ML-DFT-r2SCAN gives VWMn2Fe2AlSi (space group P-4m2) a plasmonic FOM (−Re ε/Im ε) at 633 nm of 0.00.
ML-DFT-r2SCAN gives intermetallic Ta4Nb5W2 (space group P-1) a plasmonic FOM (−Re ε/Im ε) at 633 nm of 0.11.
ML-DFT-r2SCAN gives NiPtZn2 (space group P4/mmm) a plasmonic FOM (−Re ε/Im ε) at 633 nm of 0.40.
ML-DFT-r2SCAN predicts that intermetallic GdNi2Ga (space group Pnma) has a plasmonic FOM (−Re ε/Im ε) at 633 nm of 0.17.
ML-DFT-r2SCAN predicts that intermetallic Ca2ZnFe8Au (space group R3) has a plasmonic FOM (−Re ε/Im ε) at 633 nm of 0.28.
ML-DFT-r2SCAN predicts that intermetallic Hf2Sn (space group C2) has a plasmonic FOM (−Re ε/Im ε) at 633 nm of 0.01.
ML-DFT-r2SCAN gives nickel tin boride (Ni21SnB20) (space group Pm-3m) a plasmonic FOM (−Re ε/Im ε) at 633 nm of 0.09.
ML-DFT-r2SCAN predicts that TaV4Mn (space group P21/m) has a plasmonic FOM (−Re ε/Im ε) at 633 nm of 0.03.
ML-DFT-r2SCAN gives intermetallic FeRhZn (space group Immm) a plasmonic FOM (−Re ε/Im ε) at 633 nm of 0.10.
ML-DFT-r2SCAN predicts that ScMgSn (space group P63/mmc) has a plasmonic FOM (−Re ε/Im ε) at 633 nm of 0.05.
ML-DFT-r2SCAN gives intermetallic CoWFePd (space group I-4m2) a plasmonic FOM (−Re ε/Im ε) at 633 nm of 0.02.
ML-DFT-r2SCAN gives intermetallic Sr3Mg3Pd2Sn (space group P-62m) a plasmonic FOM (−Re ε/Im ε) at 633 nm of 0.35.
ML-DFT-r2SCAN predicts that Cu19Tl12SiAs3 (space group Pm) has a plasmonic FOM (−Re ε/Im ε) at 633 nm of 0.39.
ML-DFT-r2SCAN predicts that intermetallic VMo4 (space group R-3m) has a plasmonic FOM (−Re ε/Im ε) at 633 nm of 0.03.
ML-DFT-r2SCAN gives RhAgGa3In2Zn2 (space group P-4m2) a plasmonic FOM (−Re ε/Im ε) at 633 nm of 0.78.
ML-DFT-r2SCAN gives nickel zinc silicide (Ni5Zn2Si) (space group Cmmm) a plasmonic FOM (−Re ε/Im ε) at 633 nm of 0.62.
ML-DFT-r2SCAN predicts that MgPdRu2Pt2Ti2 (space group P-4m2) has a plasmonic FOM (−Re ε/Im ε) at 633 nm of 0.00.
ML-DFT-r2SCAN predicts that intermetallic SmTh3Sn12 (space group P4/mmm) has a plasmonic FOM (−Re ε/Im ε) at 633 nm of 0.55.
ML-DFT-r2SCAN predicts that BaCa5Ga7Au4 (space group P42/nmc) has a plasmonic FOM (−Re ε/Im ε) at 633 nm of 0.27.
ML-r²SCAN+rVV10 gives strontium iridium silicide (Sr3IrSi) (space group Cmcm) a plasmonic FOM (−Re ε/Im ε) at 633 nm of 0.14.
ML-DFT-r2SCAN gives ScSe2Sb2 (space group I4/mmm) a plasmonic FOM (−Re ε/Im ε) at 633 nm of 0.05.
ML-DFT-r2SCAN gives intermetallic Cu2ScAu (space group R-3m) a plasmonic FOM (−Re ε/Im ε) at 633 nm of 0.29.
ML-DFT-r2SCAN gives La4IrZn3 (space group P4/mmm) a plasmonic FOM (−Re ε/Im ε) at 633 nm of 0.16.
ML-DFT-r2SCAN predicts that intermetallic Ba4Zn3Sn (space group R-3m) has a plasmonic FOM (−Re ε/Im ε) at 633 nm of 0.31.